Estimates for ideal, clean interfaces

1. Y3Ge4(001)/titanium(0001) junction: estimated r²SCAN+rVV10 separation work 3.08 J m-2
2. MnPd(001)/dinickel boride (101) junction: estimated r²SCAN+rVV10 separation work 3.95 J m-2
3. Pm-3n W(100) on R-3m CaCN2(11-20): estimated r²SCAN+rVV10 (remark: this method failed a lab check: work of separation) separation work 1.38 J m-2
4. P4/mmm MnIr(112) on Cmcm ScSi(111): estimated r²SCAN+rVV10 separation work 3.68 J m-2
5. K(110) on NbSi2(11−21) (C40 structure): estimated r²SCAN+rVV10 (remark: this method has passed no lab check, and failed one on pairs that react) ideal work of separation (W_sep) 1.01 J m-2
6. Pnma NiSi(001) on P-3m1 PdTe2(0001): estimated r²SCAN+rVV10 separation work 1.42 J m-2
7. tungsten monoboride (001)/lithium telluride (110) junction: estimated r²SCAN+rVV10 (remark: this method failed a lab check: work of separation) separation work 0.95 J m-2
8. BaNb7O9(001)/copper indium telluride (110) junction: estimated r²SCAN+rVV10 (remark: this method failed a lab check: work of separation) separation work 0.68 J m-2
9. P4/nmm ThOTe(001) on P-3m1 BaMg2Sb2(0001): estimated r²SCAN+rVV10 separation work 0.42 J m-2
10. P4/nmm PrOI(001) on I-4 ZnIn2Se4(100): estimated r²SCAN+rVV10 separation work 0.2 J m-2
11. AgScO2(0001)/gold(III) oxide (100) junction: estimated r²SCAN+rVV10 separation work 1.92 J m-2
12. P63/mmc Tl(10-10) on P4/mmm TiAl(110): estimated r²SCAN+rVV10 separation work 1.59 J m-2
13. P6/mmm TiB2(10-11) on Fm-3m Ag(111): estimated r²SCAN+rVV10 separation work 2.16 J m-2
14. hafnium monosilicide (210)/Ba2OTe(001) junction: estimated r²SCAN+rVV10 (remark: this method failed a lab check: work of separation) separation work 0.88 J m-2
15. P6/mmm ThNi2(10-11) on C2/c Ta2O5(100): estimated r²SCAN+rVV10 (remark: this method failed a lab check: work of separation) separation work 1.71 J m-2
16. lithium zinc nitride (110)/ceria(110) junction: estimated r²SCAN+rVV10 separation work 1.68 J m-2
17. NbIr3(110)/Zr3O(10-11) junction: estimated r²SCAN+rVV10 separation work 5.3 J m-2
18. copper(100)/calcium hydride bromide (001) junction: estimated r²SCAN+rVV10 (remark: this method failed a lab check: work of separation) separation work 0.34 J m-2
19. P213 CoSi(111) on R-3m Pt3Te4(0001): estimated r²SCAN+rVV10 separation work 1.75 J m-2
20. F-43m InAs(100) on P21/m HfS3(001): estimated r²SCAN+rVV10 separation work 0.27 J m-2
21. iron platinum (100)/cobalt(II,III) oxide (100) junction: estimated r²SCAN+rVV10 (remark: this method failed a lab check: work of separation) separation work 2.96 J m-2
22. Ir3Si(101)/palladium diantimonide (111) junction: estimated r²SCAN+rVV10 separation work 2.76 J m-2
23. zirconium monosilicide (010)/tungsten monoboride (001) junction: estimated r²SCAN+rVV10 separation work 3.69 J m-2
24. diplatinum silicide (100)/KPrO2(0001) junction: estimated r²SCAN+rVV10 (remark: this method failed a lab check: work of separation) separation work 0.64 J m-2